Within ML-r2SCAN, an isolated Cu solute atom in gold is found to have a dissolution energy from the elemental solute of 0.02 eV.